A fitted model's guesses for known or invented materials (not calculations):

ML-r²SCAN run on Ru2Tb3Ge3 (Cmcm) finished: formation energy from the elements = -0.85 eV per atom
ML-r²SCAN run on IrLu on amorphous HfO2 with 4.5 O/nm² between them (remark: a learned potential made the glass) finished: unrelaxed W_sep = 4.16 J/m2
ML-r²SCAN run on Zn2AuRb (R3m), (01-18) surface plane finished: γ_surf = 0.51 J/m2
ML-r²SCAN+rVV10 run on bilayer Lu3Se4 (remark: this method failed a lab check) finished: work of adhesion = 0.307 J/m2
an ML model of a dielectric-dependent hybrid + spin-orbit coupling run on β-Al0.25In0.25Ga1.5O3–β-(In0.125Ga0.875)2O3 heterointerface, coherently strained to (−201)-oriented β-Al1.25In0.5Ga0.25O3 (remark: this method failed a lab check) finished: conduction band offset of the second layer with respect to the first layer = -0.14 eV
ML-r²SCAN+rVV10 with HSE06 band edges run on orthorhombic Sr3P4(110)/cubic NaF(100) interface finished: valence band offset of the film with respect to the substrate = 5.56 eV
ML-r²SCAN run on a-ZrO2–TcSi3 interface (remark: a learned potential made the glass; this method failed a lab check) finished: gate electrode EWF = 3.91 eV
ML-r²SCAN+rVV10 run on melt-quenched amorphous Hf0.54Ba0.46O1.28N0.17 (remark: a learned potential made the glass) finished: mass density ρm = 7.19 g/cm³